According to ML-r2SCAN+rVV10, (H₃O)Cl (R3m) has a K0 of 15.0 GPa.
According to ML-DFT-r2SCAN, the (100) surface of TiTa2C (Cmmm) has a workfunction of 4.58 eV.
According to ML-r2SCAN with HSE06 band edges, a C substitutional on P in Zn₂Sn₂AsP₃ (C2) (defect formation energy minimized over growth conditions) (remark: further charges may be stable) has a defect formation energy at mid-gap of 2.22 eV.
According to ML-DFT-HSE06, TiV₂MoO₁₀ (P4/n) has a high-frequency relative permittivity of 4.79.
According to ML-r2SCAN+U, Na6Al2(CO3)4(SO4) (Fddd) has a mh* of 12.6 m₀.
At the ML-DFT-r2SCAN level, a Ba/AlN(0001̄) stack shows an interfacial energy σ of 1.53 J/m2.
According to ML-r2SCAN+U, Li₇Mn₃FeMo₈O₃₂ (P2₁/c) has a K0 of 58 GPa.
According to ML-DFT-r2SCAN, a neutral Ta monovacancy in Hf₂Ta₂Pd (I4/mmm) (tantalum chemical potential at its upper limit) has an E_f of 2.75 eV.
At the ML-r2SCAN+rVV10 level, Cu₃Au(111) on a Li₃PO₄(010) substrate (remark: this method failed a lab check) shows an interfacial cleavage energy of 0.58 J/m2.
According to ML-r2SCAN+rVV10, amorphous Si63Y37 oxynitride with 56% N (remark: a learned potential made the glass) has a density ρ of 3.88 g/cm³.
At the ML-r2SCAN+rVV10 with HSE06 band edges level, R-3c Ti2O3(11-20) on Pnma CaZrO3(001) (remark: this method failed a lab check) shows a Schottky barrier to the conduction band of 1.10 eV.
According to an ML model of the study of adsorption in HSE06+D4 (starting from r2SCAN's structures), the H₅Te₇(001) surface (C2/m) has a CO adsorption energy (HSE06+D4) of -0.17 eV.
At the ML-DFT-r2SCAN level, Sc₄Mg₂Zr (Cmmm) shows an estimated Eg of 0.00 eV.
At the ML-r2SCAN with HSE06 band edges level, Cl on O's site in V2O5 (Cc) (remark: further charges may be stable) shows a (0/+) CTL above the VBM of 2.38 eV.
At the ML-r2SCAN with HSE06's shift level, Ge–Sb–Te glass (29 at.% Ge, 35 at.% Sb and 36 at.% Te) (remark: a learned potential made the glass; this method failed a lab check) shows an estimated Tauc-plot optical bandgap of 0.31 eV.
According to ML-DFT-r2SCAN, Ba₆Tl₃Ni₇Pd₃ (P3) has an estimated Eg of 0.00 eV.
According to ML-DFT-r2SCAN, Ba₂Sr₃LuTlO₈ (Pmma) has a K0 of 95 GPa.
According to ML-DFT-r2SCAN, Zn in the Pt matrix (T = 550 K) has a grain boundary segregation free energy of 0.01 eV.
According to ML-DFT-r2SCAN, the (010) surface of SrRh2B2 (Fddd) has a surface energy per unit area of 1.64 J/m2.
According to ML-DFT-r2SCAN, CLaZnGa (F4̄3m) has an unscreened plasma frequency of 4.31 eV.
According to ML-DFT-r2SCAN, MoP on GaAs(001) has an interfacial energy σ of 1.45 J/m2.
According to ML-DFT-r2SCAN, a neutral N monovacancy in BaFeN (P4/mmm) (nitrogen chemical potential at its upper limit) has an E_f of 3.34 eV.
According to ML-r2SCAN+rVV10, AlAg₆Pb₆Se₃S₇ (Cmcm) has a shear modulus of 19.6 GPa.
According to ML-DFT-r2SCAN, Ga₃AsS₃ (R3m) has an electronic contribution to the dielectric constant from r2SCAN of 6.98.